ML estimates for known or invented materials:

When an In0.3125Ga0.6875As0.125Sb0.875/GaAs1−xSbx (x = 0.625) heterostructure on a (110) GaSb substrate is calculated with ML-HSE06 with spin–orbit coupling (remark: this method failed a lab check), the barrier height for holes going from In0.3125Ga0.6875As0.125Sb0.875 to GaAs0.375Sb0.625 is 0.13 eV.
We ran ML-DFT (r2SCAN) on crystalline Tc in contact with a-Al2O3, with 4.5 O/nm² at the interface (remark: a learned potential made the glass) and found that its W_sep (unrelaxed) is 1.71 J m-2.
When W4Zn6V2TiMg3 [P6_3mc] is calculated with ML-DFT (r2SCAN), the formation energy per atom is -0.03 eV atom⁻¹.
When 69TiO2-17P2O5-14CaO glass (mol%) is calculated with ML-DFT (r2SCAN) (remark: a learned potential made the glass), the static k value is 16.3.
When Cl at the S position in AlS2 [P2_1/c] is calculated with ML-r²SCAN+rVV10 with HSE06 band edges (remark: further charges may be stable), the trap level Et − Ev (+/0) is 1.21 eV.
When the (110) surface of Nd3InSe6 [Cmc21] is calculated with ML-r²SCAN+rVV10 (remark: 4f levels left out), the ionization potential (IP) is 5.38 eV.
We ran ML-HSE06 with spin–orbit coupling on a GaAs1−xPx (x = 0.3125)/MgS heterostructure on a (110) In0.1875Al0.1875Ga0.625As substrate (remark: this method failed a lab check) and found that its barrier height for holes going from GaAs0.6875P0.3125 to MgS is 2.48 eV.
We ran ML-r²SCAN+rVV10 on 87.6GeO2-12.4Bi2O3 glass (mol%) (remark: a learned potential made the glass) and found that its density ρ is 4.93 g/cm³.
When TlInSe2(100) covered by Pt(111) is calculated with ML-r²SCAN+rVV10 (remark: this method failed a lab check), the work of separation W_sep is 1.51 J m-2.
When Ca2AcTaO6 [Pc] is calculated with ML-DFT (r2SCAN), the formation energy per atom is -3.44 eV atom⁻¹.
When Ba2TeAu2S3 [P-1] is calculated with ML-HSEsol, the predicted electronic band gap is 0.85 eV.
When Pd18Ga33Hf9Ba2 [Pmc2_1] is calculated with ML-DFT (r2SCAN), the predicted electronic band gap is 0.00 eV.
We ran ML-hybrid DFT (HSE06) on Cs3RbMg5PoC4O12F4 [R3m] and found that its predicted electronic band gap is 2.73 eV.
We ran ML-r²SCAN+rVV10 with HSE06 band edges on the La-terminated La2SiO5(010)–Ni(111) interface and found that its electron barrier height is 2.52 eV.
When Pt8HgCu8Sm3 [P4/mmm] is calculated with ML-DFT (r2SCAN), the formation energy per atom is -0.56 eV atom⁻¹.
We ran ML-DFT (r2SCAN) on Sr3LiNaO4(010) [Cm] and found that its ionization potential (IP) is 3.31 eV.
When the NbSe2/single-layer BiOBr contact is calculated with ML-r²SCAN+rVV10, the Wad (unrelaxed) is 0.23 J m-2.
We ran ML-DFT (r2SCAN) on Zn2MgS3 [Cmc2_1] (T = 300 K) and found that its lattice thermal conductivity without isotope scattering is 16.3 W/m·K.
We ran ML-DFT (r2SCAN) on HfAlAgO4(001) [P4_122] and found that its γ_surf is 1.10 J m-2.
When a CaPtO3(010)/In6S7(001) stack is calculated with ML-r²SCAN+rVV10 with HSE06 band edges, the barrier height for holes going from CaPtO3 to In6S7 is -0.99 eV.
When CoBaCsF6 [F-43m] is calculated with ML-hybrid DFT (HSE06), the predicted electronic band gap is 4.75 eV.
We ran ML-DFT (r2SCAN) on Co6Mn5Mo(001) [Immm] and found that its workfunction is 4.29 eV.
When Na2LiGaAs2 [Cmce] is calculated with ML-DFT (r2SCAN), the electron effective mass is 0.174 mₑ.
We ran ML-HSE06 on a learned potential's paths on Rb migration by the vacancy mechanism in Rb2Te3 [Cmcm] (charge: 1, path: the easiest) and found that its migration energy is 0.37 eV.